Estimates for ideal, clean interfaces

ML-r2SCAN+rVV10 predicts that RbO (011) covered by NbAs2 (20-1) (remark: this method failed a lab check: work of separation) has an ideal work of separation of 0.56 J m⁻².